InxGa1−xAs (x = 0.5625)/In0.375Al0.625P0.125Sb0.875 interface on GaSb(001) / ML-HSE06+SOC (remark: this method failed a lab check) / hole barrier from the first layer into the second: -0.2 eV